Note: every value here is a machine-learned estimate of the named method's result; none was calculated or measured. Some random noise has been added.

In the case of a Mo–P defect pair (Mo_{i}–P_{As}) in cubic boron arsenide (No. 216), the complex binding energy (energy released on pairing) for neutral pair from neutral constituents from estimated DFT-HSE06 is about 1.01 eV.
At the estimated DFT-HSE06 level, the pairing energy for neutral pair from neutral constituents (positive = bound) for a selenium–boron defect pair (Se_O–B_i) in cubic In2O3 is about -0.1 eV.
The binding energy (positive if they attract) (between neutral defects) obtained with estimated DFT-HSE06 for the Vac_In–Sc_In center in bixbyite diindium trioxide is 0.1 eV.
The entry for an iron substitutional on silicon paired with a tantalum interstitial in 4H-CSi (#186) records the estimated DFT-HSE06 pairing energy for neutral pair from neutral constituents (> 0 is attractive) as 4.83 eV.
Checked the estimated DFT-HSE06 binding energy (positive means attraction) for neutral pair from neutral constituents for the S_O–Ba_Zn pair in ZnO and got about -0.26 eV.
The estimated DFT-HSE06 complex binding energy (neutral pair from neutral constituents, isolated defects minus complex) for a pair made of an O interstitial and Bi incorporated on the O sublattice in tetragonal GeO₂ is about 4.3 eV.
Here the pair binding energy for neutral defects (energy released on pairing) for a vacancy on the Zn sublattice paired with an O self-interstitial in ZnO is given by estimated DFT-HSE06 as 1.5 eV.
According to estimated DFT-HSE06, the binding energy (positive if they attract) (between neutral defects) for Bi_{O}–Bi_{O} in hexagonal lanthanum oxide (P-3m1) equals 1.2 eV.
